Approximate values from a learned model for known or invented materials.

According to ML-r²SCAN, Al2PtSc (Fmmm) has a predicted band-gap energy of 0.0 eV. According to ML-r²SCAN, AgScIr2O6 (C2/m) has a predicted band-gap energy of 0.0 eV. At the ML-r²SCAN+rVV10 level, Hf6NbBi2 (P-62m) shows a predicted band-gap energy of 0.0 eV. At the ML-r²SCAN level, Mn4SiSb2 (I4/mcm) shows a predicted band-gap energy of 0.0 eV.